| compound | symmetry | method | compression modulus [GPa] |
|---|---|---|---|
| Cr5CaP6Se17S | #7 | ML-r2SCAN+rVV10 | 32.0 |